These calculated values have been blurred a little, so none is exact.

Estimated metastable double donor level (2+/+) above Ev for a substitutional beryllium dopant adjacent to a carbon interstitial (Be(C)–C(i)) in diamond (C) (remark: Be_C–C_i(+2) has rearranged away from the named sites) (approximate DFT-HSE06): about 2.2 eV.
System: a fluorine-on-oxygen substitution adjacent to a vacancy on the oxygen sublattice (F(O)–V(O)) in ordered Hf0.5Zr0.5O2 (#7, an ordered alloy); functional: approximate DFT-HSE06; metastable triple acceptor level (2-/3-) above Ev: 4.49 eV.
Modelling a nitrogen-on-oxygen substitution adjacent to a sodium-on-magnesium substitution (N(O)–Na(Mg)) in MgO with approximate DFT-HSE06, one finds that the metastable double donor level (2+/+) above Ev is 0.37 eV.
Q: What is the approximate DFT-HSE06 metastable acceptor level (0/-) above Ev for a lanthanum-on-aluminum substitution adjacent to an oxygen interstitial (La(Al)–O(i)) in corundum (Al2O3)? A: about 5.18 eV.
The approximate DFT-r2SCAN result for the metastable transition level (6+/5+) above Ev of a nitrogen-on-oxygen substitution adjacent to a vacancy on the oxygen sublattice (N(O)–V(O)) in GaInO4Zn (#10, an ordered alloy) (remark: N_O–v_O(+6) may not be converged) is about -0.8 eV.
The metastable transition level (4+/3+) above Ev that approximate DFT-r2SCAN assigns to an oxygen divacancy (V(O)–V(O)) in alpha-quartz GeO2 (remark: v_O–v_O(+4) may not be converged) is about 1.03 eV.
[approximate DFT-r2SCAN] The metastable triple acceptor level (2-/3-) above Ev for a phosphorus-on-silicon substitution adjacent to a phosphorus-on-silicon substitution (P(Si)–P(Si)) in zircon-type HfO4Si is about 5.7 eV.
For Mg on Ti's site next to Mg on Ti's site in tetragonal SrTiO3 (I4/mcm) (remark: sensitive to the host's soft mode; the perfect host can distort, which the reference lacks), the metastable transition level (3-/4-) above Ev expected from approximate DFT-HSE06 is 1.46 eV.
What does approximate DFT-r2SCAN give for the metastable double donor level (2+/+) above Ev of a hafnium-on-aluminum substitution adjacent to an interstitial hydrogen atom (Hf(Al)–H(i)) in alpha-Al2O3? about 4.29 eV.
As for a sulfur-on-nitrogen substitution adjacent to an interstitial hydrogen atom (S(N)–H(i)) in GaN, the metastable double donor level (2+/+) above Ev with approximate DFT-r2SCAN comes out at 2.23 eV.
Checked the approximate PBE0 metastable double donor level (2+/+) above Ev for a nitrogen-on-oxygen substitution adjacent to a titanium-on-hafnium substitution (N(O)–Ti(Hf)) in baddeleyite-type HfO2 and got about 2.34 eV.
We consider a lanthanum-on-strontium substitution adjacent to a magnesium-on-titanium substitution (La(Sr)–Mg(Ti)) in tetragonal O3SrTi (remark: sensitive to the host's soft mode; the perfect host can distort, which the reference lacks), for which the approximate DFT-HSE06 metastable acceptor level (0/-) above Ev is about 0.6 eV.
Estimated metastable double acceptor level (-/2-) above Ev for an aluminum-on-hafnium substitution adjacent to an aluminum-on-hafnium substitution (Al(Hf)–Al(Hf)) in ordered Hf0.5Zr0.5O2 (#7, an ordered alloy) (approximate DFT-HSE06): 1.43 eV.
[approximate DFT-r2SCAN] The metastable triple donor level (3+/2+) above Ev for C on O's site next to Fe on Ga's site in beta-Ga2O3 (C2/m) is about 1.17 eV.
For a system consisting of a carbon-on-oxygen substitution adjacent to a scandium-on-zirconium substitution (C(O)–Sc(Zr)) in monoclinic O2Zr (remark: C_O–Sc_Zr(+3) has rearranged away from the named sites), the approximate DFT-HSE06 metastable transition level (4+/3+) above Ev is 2.06 eV.
Our approximate DFT-HSE06 estimate of the metastable donor level (+/0) above Ev for a silicon-on-lanthanum substitution adjacent to an oxygen interstitial (Si(La)–O(i)) in A-La2O3 is 2.21 eV.
Going by approximate DFT-r2SCAN, the metastable double donor level (2+/+) above Ev for a silicon-on-gallium substitution adjacent to an interstitial hydrogen atom (Si(Ga)–H(i)) in AsGa should be about -0.05 eV.
